Calculated results with some random noise added

Compound	Symmetry	Case	Method	Remark	Result
alpha-Al2O3	-	Zn-on-Al substitution paired with Y on the Al sublattice at nearest-neighbour distance	approximate HSE06	-	complex binding energy, Y_Al(0) + Zn_Al(+1) → Y_Al–Zn_Al(+1) 0.16 eV
orthorhombic Si2N2O	-	O on N's site next to a vacancy of N	approximate HSE06	-	E(+2/0) − E_VBM 1.64 eV
bulk hexagonal BN	-	C on B's site next to O on N's site	approximate HSE06	-	complex binding energy, C_B(0) + O_N(+1) → C_B–O_N(+1) -0.43 eV
monoclinic HfO2	-	single Lu atom replacing Hf immediately neighbouring a single C atom replacing O	approximate HSE06	-	E_C − ε(+3/+2) 3.17 eV
hafnon, HfSiO4	-	nearest-neighbour pair of B substituting for Si and Al substituting for Si	approximate HSE06	Al_Si–B_Si can rearrange into a lower defect	complex binding energy, Al_Si(-1) + B_Si(-1) → Al_Si–B_Si(-2) -0.26 eV
4H-SiC	-	boron at a carbon site paired with a fluorine atom occupying a carbon site	approximate HSE06	-	binding energy of the complex formed via B_C(-1) + F_C(+1) → B_C–F_C(0) 0.82 eV
wurtzite AlN	P63mc	one Hf atom in place of a host Al atom and the Y-on-Al substitution on neighbouring sites	approximate HSE06	-	binding energy (attraction positive) for Hf_Al(+1) + Y_Al(0) → Hf_Al–Y_Al(+1) 0.33 eV
C	Fd-3m	Ge_C-H_i pair	approximate HSE06	Ge_C–H_i(0) is lower with its parts further apart	0/-1 ionization level above the VBM 4.01 eV
cubic Y2O3	Ia-3	one Hf atom in place of a host Y atom paired with a single N atom replacing O at nearest-neighbour distance	approximate HSE06	-	binding energy (positive if they attract) (Hf_Y(0) + N_O(-1) → Hf_Y–N_O(-1)) 0.67 eV
β-Si3N4	P63/m	1NN complex of a single Ti atom replacing Si with a vacancy on the Si sublattice	approximate HSE06	the host may rearrange around Ti_Si–v_Si(-2); Ti_Si–v_Si can rearrange into a lower defect; v_Si can rearrange into a lower defect	binding energy of the -2 complex 0.51 eV
alpha-GaN	-	1NN complex of interstitial Li with substitutional Mn on the Ga site	approximate HSE06	-	Fermi-level-dependent binding energy at the valence band's top -0.58 eV
diamond cubic Si	Fd-3m	nearest-neighbor pair of antimony replacing a silicon atom and platinum at a silicon site	approximate HSE06	at or just beyond a band edge in HSE06	transition level above valence band (+2/+1) -0.48 eV
Ga2O3	C2/m	interstitial Co atoms, q = +3, β-phase	approximate r2SCAN	r2SCAN's barrier changed by -0.31 eV from the smaller supercell to the larger, so it may not be converged in the cell's size; At the highest saddle the closed shell isn't the lowest electronic state; If the spin changes on the way, to 4 unpaired electrons, the barrier in r2SCAN in the smaller cell could be as low as 1.05 eV; In r2SCAN, in the smaller cell, this record's own spin lies at only 0.96 eV at the highest saddle of the path with 4 unpaired electrons; If the spin changes on the way, to 2 unpaired electrons, the barrier in r2SCAN could be as low as 0.83 eV; If the spin changes on the way, to 2 unpaired electrons, the barrier in HSE06 could be as low as 0.78 eV; In r2SCAN, in the smaller cell, this record's own spin lies at only 0.80 eV at the highest saddle of the path with 2 unpaired electrons	kinetic barrier to long-range diffusion (along [0 1 0]) 1.44 eV
wurtzite ZnO	-	single Mg atom replacing Zn paired with one S atom in place of a host O atom at nearest-neighbour distance	approximate HSE06	-	reaction energy gain for Mg_Zn(0) + S_O(0) → Mg_Zn–S_O(0) -0.05 eV
monoclinic ZrO2	-	Ca-on-Zr substitution directly beside the Ca-on-Zr substitution	approximate HSE06	-	binding energy of the pair in charge state -4 -0.87 eV
rhombohedral YOF	-	Cr(i), q = +3, unpaired electrons: 3	approximate HSE06	r2SCAN's barrier changed by +0.56 eV from the smaller supercell to the larger, so it may not be converged in the cell's size; In r2SCAN the search met a form with two or more host atoms on other elements' sites, 2.6 eV under the path's top	energy barrier for diffusion (excluding formation) (within the (0 0 1) plane) 3.21 eV
wurtzite BeO	P63mc	migration of the vanadium interstitial, charge state +2, unpaired electrons: 3	approximate HSE06	-	E_m in the (0 0 1) plane 1.74 eV
LaAlO3	-	Cu_int with charge +2, rhombohedral, unpaired electrons: 1	approximate HSE06	-	kinetic barrier to long-range diffusion (in all three dimensions) 2.07 eV
rock-salt MgO	-	one Al atom in place of a host Mg atom and one Ga atom in place of a host Mg atom on neighbouring sites	approximate HSE06	-	Fermi-level-dependent binding energy at the conduction band's bottom 0.25 eV
zinc-blende ZnSe	-	vacancy-mediated Ca_Zn (V_Zn partner) carrying total charge -2	approximate r2SCAN	The r2SCAN search in 128 sites also met a path whose top is at only about 1.3 eV	rate-limiting migration barrier (in all three dimensions) 1.74 eV
α-quartz SiO2	-	nearest-neighbor pair of N substituting for O and an As_Si substitution	approximate HSE06	the host may rearrange around As_Si–N_O(-2)	(0/-2) level measured from the valence band maximum 6.16 eV
germanium	-	Ag atom at an interstitial site carrying total charge +1	approximate r2SCAN	-	migration barrier (in all three dimensions) 0.52 eV
TiO2	I41/amd	interstitial silver diffusion, anatase, charge +2, unpaired electrons: 1	approximate HSE06	-	migration barrier (in all three dimensions) 0.99 eV
litharge-type SnO	-	Y at a Sn site paired with an O vacancy	approximate HSE06	Y_Sn–v_O(+3) has rearranged away from the named sites; Y_Sn–v_O(+1) has rearranged away from the named sites	transition level above valence band (+3/+1) -0.13 eV
zinc-blende GaAs	-	O occupying one As site with Cu on the Ga sublattice as its nearest neighbour	approximate HSE06	-	neutral-state association energy 2.04 eV
bixbyite In2O3	-	Zn_In-H_i complex	approximate HSE06	-	stabilization energy of the pair in Zn_In(-1) + H_i(+1) → Zn_In–H_i(0) 0.44 eV
In0.5Ga0.5As, with In and Ga in alternate (001) planes (the real alloy is mostly random)	-	single Zn atom replacing Ga and one Si atom in place of a host Ga atom on neighbouring sites	approximate HSE06	-	binding energy (positive if they attract) (Si_Ga(+1) + Zn_Ga(-1) → Si_Ga–Zn_Ga(0)) 0.23 eV
2H-MoS2	P63/mmc	vacancy left by a missing Mo atom and Se occupying one S site on neighbouring sites	approximate HSE06	-	-1/-2 charge-state transition energy above the VBM 0.52 eV
SnO2	P42/mnm	In_int in the +3 charge state, rutile	approximate HSE06	-	migration energy (along [0 0 1]) 0.33 eV
quartz-type GeO2	-	N at an O site paired with a missing O atom	approximate HSE06	N_O–v_O(0) has rearranged away from the named sites	binding energy (positive if they attract) (between neutral defects) 1.46 eV